Machine-learning estimates, not calculations

Within ML-estimated r²SCAN+rVV10, tetragonal CuInSe2(110)/cubic LiAlSi(110) is found to have an ideal work of separation of 1.54 J/m2. Within ML-estimated r²SCAN+rVV10, tetragonal Sn(110)/cubic Cu3Au(100) is found to have an ideal work of separation of 2.3 J/m2. Fm-3m Rb2Te(111) on R-3 Ba2BiSbO6(10-11) was studied in ML-estimated r²SCAN+rVV10, where its ideal work of separation equals 0.79 J/m2. cubic NbRh3(100)/tetragonal PbTiO3(210) was studied in ML-estimated r²SCAN+rVV10 (remark: this method failed a lab check: work of separation), where its ideal work of separation equals 2.47 J/m2. Within ML-estimated r²SCAN+rVV10, Im-3m V(100) on Pm-3m K3OI(100) (remark: this method failed a lab check: work of separation) is found to have an ideal work of separation of 1.62 J/m2. F-43m CdTe(100) on Fm-3m CaSe(100) was studied in ML-estimated r²SCAN+rVV10, where its ideal work of separation equals 0.37 J/m2. Cmcm BaPd(010) on P4/mmm MnAl(001) was studied in ML-estimated r²SCAN+rVV10, where its ideal work of separation equals 1.7 J/m2. Within ML-estimated r²SCAN+rVV10, Pm-3m Ca3PN(110) on I-42d CuGaS2(101) is found to have an ideal work of separation of 1 J/m2. Within ML-estimated r²SCAN+rVV10, I4/mmm Pt2Si(100) on Fm-3m Mg2Sn(110) (remark: this method failed a lab check: work of separation) is found to have an ideal work of separation of 2.27 J/m2. Within ML-estimated r²SCAN+rVV10, P63/mmc Ti2AlN(0001) on Pm-3m SrMg(110) is found to have an ideal work of separation of 2.22 J/m2. Within ML-estimated r²SCAN+rVV10, C2/c Nb2O5(100) on R-3c Al6Ge5(10-11) is found to have an ideal work of separation of 1.52 J/m2. orthorhombic BiGaO3(001)/cubic Ge(110) was studied in ML-estimated r²SCAN+rVV10, where its ideal work of separation equals 1.18 J/m2. Within ML-estimated r²SCAN+rVV10, cubic Nb(110)/orthorhombic Ca2SnO4(010) (remark: this method failed a lab check: work of separation) is found to have an ideal work of separation of 3.67 J/m2. Within ML-estimated r²SCAN+rVV10, Mg(0001) on HfSi2(111) (C49 structure) (remark: this method has passed no lab check, and failed one on pairs that react) is found to have an ideal work of separation of 1.82 J/m2. Ni(001)/V2O5(001) was studied in ML-estimated r²SCAN+rVV10 (remark: this method failed a lab check: a work of adhesion's change between two substrates), where its ideal work of separation equals 1.34 J/m2. Within ML-estimated r²SCAN+rVV10, C2/m TaAs2(20-1) on P42/mnm ZnSb2O6(101) (remark: this method failed a lab check: work of separation) is found to have an ideal work of separation of 1.07 J/m2. Within ML-estimated r²SCAN+rVV10, Cu(001)/Mg-terminated KMgF3(001) (remark: this method failed a lab check: a work of adhesion's change between two substrates) is found to have an ideal work of separation of 0.5 J/m2. Within ML-estimated r²SCAN+rVV10, trigonal Sc2C(0001)/trigonal ZrTe2(0001) is found to have an ideal work of separation of 1.96 J/m2. Within ML-estimated r²SCAN+rVV10, monoclinic TaSe3(001)/tetragonal ZrSiSe(001) is found to have an ideal work of separation of 0.27 J/m2. hexagonal TaS2(0001)/rhombohedral PtCoO2(0001) was studied in ML-estimated r²SCAN+rVV10, where its ideal work of separation equals 3.32 J/m2. Within ML-estimated r²SCAN+rVV10, F-43m CdSe(100) on F-43m HfPdSn(100) is found to have an ideal work of separation of 1.9 J/m2. Within ML-estimated r²SCAN+rVV10, Cr(110) on MgF2(101) (rutile structure) (remark: this method failed a lab check: a work of adhesion's change between two substrates) is found to have an ideal work of separation of 0.72 J/m2. Fm-3m Cu(110) on Pm-3n Nb3Sn(100) was studied in ML-estimated r²SCAN+rVV10, where its ideal work of separation equals 3.54 J/m2. Within ML-estimated r²SCAN+rVV10, cubic Nb(110)/tetragonal CaO2(001) (remark: this method failed a lab check: work of separation) is found to have an ideal work of separation of 8.28 J/m2.